The numbers that follow are not calculations or measurements: all are machine-learned estimates of what the specified method would give. Some random noise has been added.

When a nitrogen–lithium defect pair (N_P–Liᵢ) in InP is treated with ML-HSE06 hybrid DFT, the binding energy (neutral pair from neutral constituents, positive = bound) is about 0.4 eV.
Going by ML-HSE06 hybrid DFT, the defect-pair binding energy for single-layer WS2 containing a single Sb atom replacing S and the O-on-S substitution as nearest neighbours (remark: all defects neutral) should be 0.0 eV.
ML-HSE06 hybrid DFT binding energy (positive if they attract) (between neutral defects) for the N_O-Se_O complex in rutile titanium(IV) oxide (P42/mnm): about 1.4 eV.
Q: What is the ML-HSE06 hybrid DFT binding energy (positive if they attract) (between neutral defects) for a sodium-for-zinc substitution next to a zirconium interstitial in InGaZnO4 (P2/m, no. 10, ordered mixed crystal)? A: 4.4 eV.
